Learned estimates of DFT results for known or invented materials.

With ML-r2SCAN+rVV10, we obtain for bismuth indium telluride (BiInTe₃) [P2₁/m, #11] an n-type DOS effective mass of 0.36 m_e.

Calculations on C16H28N10PbO10 [P-1] with ML-r2SCAN+rVV10 yield an n-type DOS effective mass of 9.0 m_e.

With ML-r2SCAN+rVV10, we obtain for rubidium vanadium antimonide (Rb₂VSb₂) [Ibam, #72] an n-type DOS effective mass of 2.54 m_e.

With ML-r2SCAN+rVV10, we obtain for C18H16N4O [C2/c] an n-type DOS effective mass of 6.5 m_e.

Calculations on francium calcium zinc chloride (Fr₂CaZnCl₆) [Fm3̄m, #225] with ML-r2SCAN+rVV10 yield an n-type DOS effective mass of 0.39 m_e.

With ML-r²SCAN, we obtain for Mg2SiSe4 [Pnma] an n-type DOS effective mass of 0.74 m_e.

Calculations on Cs3Tl2Cl9 [P-3m1] with ML-r2SCAN+rVV10 yield an n-type DOS effective mass of 0.38 m_e.

Calculations on francium silver gold selenide (FrAgAu₂Se₂) [C2/m, #12] with ML-r2SCAN+rVV10 yield an n-type DOS effective mass of 0.66 m_e.